| crystal | symmetry | method | −ε1/ε2 at 633 nm |
|---|---|---|---|
| CaPb12 | I4/mmm | ML-r²SCAN | 0.87 |